# Neural-network predictions for possibly hypothetical materials

Calculations on the (110) surface of V2CuO6 in P42/mnm with ML-r2SCAN yield an ionization potential of 7.06 eV.
Calculations on HfSe5Y2 (001) in Pnma with ML-r²SCAN+rVV10 yield an ionization potential of 6.21 eV.
Calculations on LaPb2RbS4 (110) in Imma with ML-r2SCAN yield an ionization potential of 4.55 eV.
With ML-r2SCAN, we obtain for B2CaF8 (111) in C2/m an ionization potential of 9.87 eV.
With ML-r²SCAN+rVV10, we obtain for the (001) surface of Y2Na4O8Te in I4/mmm an ionization potential of 4.52 eV.
With ML-r2SCAN, we obtain for the (131) surface of Sr2Ca2CdS7 in Cmmm an ionization potential of 4.46 eV.
With ML-r2SCAN, we obtain for the (100) surface of Rb3In2Te4 in P-1 an ionization potential of 3.87 eV.
Calculations on Se (10-10) in P3_121 with ML-r²SCAN+rVV10 yield an ionization potential of 5.34 eV.
With ML-r2SCAN, we obtain for Ba3Ga2O8Y (20-3) in C2/m an ionization potential of 4.68 eV.
Calculations on the (112) surface of ScGaBr6 in P4122 with ML-r2SCAN yield an ionization potential of 7.27 eV.
With ML-r2SCAN, we obtain for SeTe3Tl2Y2 (01-13) in P3m1 an ionization potential of 4.68 eV.
Calculations on O3SeTe2Zn6 (001) in C2/c with ML-r²SCAN+rVV10 yield an ionization potential of 5.67 eV.